# A fitted model's guesses for possibly hypothetical materials (not calculations)

## Y3O4Br (Cmcm, orthorhombic), C_O defect
ML-HSE results
remark: further charges may be stable
(0/−) charge transition level above the VBM: 3.49 eV